AlTiTaO6 (space group P321) was studied in ML-r²SCAN, where its enthalpy of formation equals -3.24 eV per atom.
the Ca-Rh-Zn compound Ca$_{3}$Rh$_{2}$Zn$_{4}$ (space group C2/m, #12) was studied in ML-r²SCAN, where its enthalpy of formation equals -0.41 eV per atom.